Compound & Method & Interface energy [J/m²] \\
\hline
LaSi$_2$ on top of Ga$_2$AsSb (001) & ML-DFT-r2SCAN & -0.26 \\